Values estimated by a neural network for known or invented materials.

Formula & Space group & Case & Theory & Remark & Result \\
\hline
interface of Al$_{0.3125}$Ga$_{0.6875}$As with aluminum arsenide, (001) orientation, at the in-plane lattice constant of InP & - & - & ML-HSE06 with spin–orbit coupling & this method failed a lab check & hole barrier from the first layer into the second 0.41 eV \\
Cs$_{3}$DySb$_{2}$ & P$\bar{3}$m1, #164 & antimony self-interstitial & ML-r²SCAN with HSE06 band edges & further charges may be stable; 4f levels left out & transition level above valence band (0/-1) 0.59 eV \\
YCuS2 & P4/nmm & Cu and S on each other's sites, charge: 0 & ML-DFT (r2SCAN) & - & energy to exchange two nearby atoms 4.21 eV \\
amorphous Ni75Y13Sn12 oxide & - & - & ML-DFT (r2SCAN) & a learned potential made the glass & static dielectric constant 14.1 \\
Au & P6/mmm & dilute Y solute & ML-DFT (r2SCAN) & - & heat of solution from its element -2.47 eV \\
a-Si–Y–Al–Zr–O–N (20.2 at.% Si, 11.8 at.% Y, 6.7 at.% Al, 3.4 at.% Zr, 24.4 at.% O and 33.6 at.% N) & - & - & ML-DFT (r2SCAN) & a learned potential made the glass & static dielectric constant 13.5 \\
manganese monosilicide contact on c-BN(001) & - & - & ML-r²SCAN with HSE06 band edges & this method failed a lab check & electron barrier 3.07 eV \\
Sc$_{2}$Ni$_{3}$Al & P6$_{3}$/mmc, #194 & - & ML-DFT (PBEsol) & - & predicted band gap 0.00 eV \\